Ca22ZnH26C11 (P2_1); ML-r2SCAN+rVV10; electron effective mass 2.22 mₑ
Ca2Sb2Po2Se3 (P1); ML-r2SCAN meta-GGA; hole eff. mass 0.255 mₑ